Estimates, from a fitted model

Columns: ML-estimated band gap [electron volts]; ML-estimated ΔH_f [eV atom⁻¹]
Pb0.05Cd0.95I2: 3.3, -0.68
Hf0.94Ti0.06O2: 4.5, -3.81
Pr2SnSe5: 0.8, -1.52
Ca2FeBrO3: 2.2, -2.59
Ba3MoNb0.8Ta0.2O8.5: 3.3, -2.96
EuGa4Se7: 2.4, -1.05
ZnW0.8Mo0.2O4: 3.4, -2.08
Bi3RhSn2S8: 0.8, -0.45